Estimates for ideal, clean interfaces

I41md NbAs(101) on Fm-3m VN(100) by estimated r2SCAN+rVV10 => interfacial work of separation 1.65 J/m²
Mo(110) in contact with Ga$_{2}$O$_{3}$(11−20) (corundum structure) by estimated r2SCAN+rVV10 (remark: this method failed a lab check: a work of adhesion's change between two substrates) => interfacial work of separation 2.79 J/m²
ScGe(001)/HfB$_{12}$(110) junction by estimated r2SCAN+rVV10 => interfacial work of separation 3.09 J/m²
Cs$_{2}$PtC$_{2}$(10-10)/ilmenite-type CaSnO$_{3}$(10-14) junction by estimated r2SCAN+rVV10 => interfacial work of separation 0.35 J/m²
BaSiO$_{3}$(001)/La$_{2}$Pd$_{2}$O$_{5}$(100) junction by estimated r2SCAN+rVV10 => interfacial work of separation 0.93 J/m²
VB(001)/YGa$_{2}$(11-20) junction by estimated r2SCAN+rVV10 => interfacial work of separation 3 J/m²
cubic GeTe(110)/Sc$_{2}$S$_{3}$(001) junction by estimated r2SCAN+rVV10 => interfacial work of separation 0.45 J/m²
P-6m2 LiPd(0001) on P21/c PrCuS2(001) by estimated r2SCAN+rVV10 (remark: this method failed a lab check: work of separation) => interfacial work of separation 1.49 J/m²
HgCdTe$_{2}$(100) [zincblende (110)]/NdScO$_{3}$(001) junction by estimated r2SCAN+rVV10 => interfacial work of separation 0.66 J/m²
ZrNi$_{3}$(0001)/Ta(111) junction by estimated r2SCAN+rVV10 => interfacial work of separation 4.26 J/m²
Al(100)/Ni$_{3}$Se$_{2}$(11-20) junction by estimated r2SCAN+rVV10 => interfacial work of separation 3.43 J/m²
TiSb$_{2}$(101)/HfGe$_{2}$(010) junction by estimated r2SCAN+rVV10 => interfacial work of separation 1.91 J/m²
TaAs(001)/PdSi(111) junction by estimated r2SCAN+rVV10 => interfacial work of separation 4.22 J/m²
MnSb(10-11)/HfGeO$_{4}$(112) junction by estimated r2SCAN+rVV10 (remark: this method failed a lab check: work of separation) => interfacial work of separation 1.25 J/m²
ScAl$_{3}$(110)/TaB$_{2}$(0001) junction by estimated r2SCAN+rVV10 => interfacial work of separation 3.59 J/m²
TiGe$_{2}$(111)/NaCl(100) junction by estimated r2SCAN+rVV10 (remark: this method failed a lab check: work of separation) => interfacial work of separation 0.27 J/m²
Ni$_{2}$Si(100)/BiGaO$_{3}$(100) junction by estimated r2SCAN+rVV10 (remark: this method failed a lab check: work of separation) => interfacial work of separation 1.75 J/m²
Zr$_{3}$AlN(021)/cubic CsPbBr$_{3}$(100) junction by estimated r2SCAN+rVV10 (remark: this method failed a lab check: work of separation) => interfacial work of separation 1.8 J/m²
Fd-3m YIr2(110) on P-62m TaN(10-11) by estimated r2SCAN+rVV10 => interfacial work of separation 3.58 J/m²
Hf$_{3}$AlN(001)/PbSe(100) junction by estimated r2SCAN+rVV10 (remark: this method failed a lab check: work of separation) => interfacial work of separation 2.05 J/m²
Pd$_{3}$S(001)/Ti$_{5}$Si$_{3}$(10-10) junction by estimated r2SCAN+rVV10 => interfacial work of separation 4.56 J/m²
TlBiTe$_{2}$(0001)/Ag$_{2}$BaS$_{2}$(0001) junction by estimated r2SCAN+rVV10 => interfacial work of separation 0.55 J/m²
R-3m MoB2(10-11) on P6/mmm SrAg5(10-10) by estimated r2SCAN+rVV10 => interfacial work of separation 2.53 J/m²
I4/mmm Pt2Si(101) on R32 Ni3S2(10-11) by estimated r2SCAN+rVV10 => interfacial work of separation 1.74 J/m²
MoGe$_{2}$(001)/In(110) junction by estimated r2SCAN+rVV10 => interfacial work of separation 2.34 J/m²
Fd-3m LaNi2(110) on Pca21 ZrO2(110) by estimated r2SCAN+rVV10 (remark: this method failed a lab check: work of separation) => interfacial work of separation 2.19 J/m²
Sc(0001) in contact with MoO$_{2}$(010) (tugarinovite type) by estimated r2SCAN+rVV10 (remark: this method has passed no lab check, and failed one on pairs that react) => interfacial work of separation 4.09 J/m²
NbGa$_{3}$(101)/NdSb(100) junction by estimated r2SCAN+rVV10 => interfacial work of separation 1.52 J/m²
P6/mmm HfB2(10-11) on Pnma YF3(010) by estimated r2SCAN+rVV10 (remark: this method failed a lab check: work of separation) => interfacial work of separation 0.96 J/m²
Hf$_{3}$Si$_{2}$(100)/hexagonal YSi$_{2}$(10-11) junction by estimated r2SCAN+rVV10 => interfacial work of separation 2.72 J/m²
I4/m Ti5Se4(110) on P4132 Mo3Al2C(100) by estimated r2SCAN+rVV10 => interfacial work of separation 2.27 J/m²
MnPt(001)/ZnAl$_{2}$Se$_{4}$(100) junction by estimated r2SCAN+rVV10 (remark: this method failed a lab check: work of separation) => interfacial work of separation 1.5 J/m²